ML-r2SCAN+rVV10 with HSE06 band edges predicts that a Sb(0001) contact to 1L PtTe$_2$ (remark: this method failed a lab check) has an electron injection barrier of 0.41 eV.
ML-HSE06 predicts that Cs$_2$KYH$_6$ (space group Fm$\bar{3}$m) has a predicted energy gap of 3.93 eV.
ML-PBEsol + SOC gives Na$_3$Zn$_2$C$_{20}$ (space group P4/mmm) an electron-phonon resistivity at 300 K of 6.7 micro-ohm cm.
ML-r²SCAN gives Th$_7$Os$_3$ (space group I4/m) a predicted energy gap of 0.00 eV.
ML-HSE06 gives C$_{18}$H$_7$F$_5$ (space group C2/c) a predicted energy gap of 2.96 eV.
ML-r2SCAN with HSE06 band edges predicts that the $\mathrm{N_{i}}$ defect in NaVS$_3$NH$_3$ (space group P6$_3$) (remark: further charges may be stable) has a (−/0) CTL above the VBM of 1.60 eV.
ML-r²SCAN gives the (110) surface of LaAlPt4 (space group F-43m) a work function Φ of 3.89 eV.
ML-r2SCAN with hybrid band edges predicts that amorphous Sr0.7Al0.3O0.99P0.11 on Ge (remark: a learned potential made the glass; this method failed a lab check) has an electron injection barrier of 2.07 eV.
ML-r2SCAN+rVV10 with HSE06 band edges predicts that a HfTe$_2$ contact to 1L SnSe (remark: this method failed a lab check) has an electron injection barrier of 1.44 eV.
ML-r2SCAN+rVV10 predicts that Ba2TiS4 (space group P21/c) has a valence-band hole effective mass of 2.21 m_e.
ML-r²SCAN predicts that Sn$_5$Se$_6$S$_4$ (space group I$\bar{4}$) has a predicted energy gap of 1.38 eV.
ML-r²SCAN predicts that a V$_3$Al gate on a-HfSiO$_4$ (remark: a learned potential made the glass; this method failed a lab check) has an effective work function (EWF) of 4.05 eV.
ML-r²SCAN predicts that Sr$_3$AuC$_2$ (space group P6$_3$/mmc) has an ω$_p$ of 2.59 eV.
ML-r²SCAN predicts that the $\mathrm{V_{O}}^{×}$ defect in Y$_4$La$_2$O$_9$ (space group P2$_1$/c) (O-rich) has a ΔE$_f$ of 6.66 eV.
ML-r²SCAN predicts that AgAu$_7$Zn$_2$ (space group I4/mmm) has a predicted energy gap of 0.00 eV.
ML-r²SCAN predicts that the (112) surface of PbMg7Hg4Ca4S16 (space group I-4) has an E$_{surf}$ of 0.50 J/m².